Estimates, from a fitted model

compound | ML-estimated elastic constant C12 [GPa]
ZnIF: 18.4
Mo3Sb5.9Te1.1: 74
LiKSBr₄: 7.4
Pd₀.₉Fe₀.₁: 134
Ca₀.₀₆₄₈Mg₀.₀₆₉Al₁.₉Fe₂.₉₂₅Si₃Ni₀.₀₁₆₂O₁₂: 111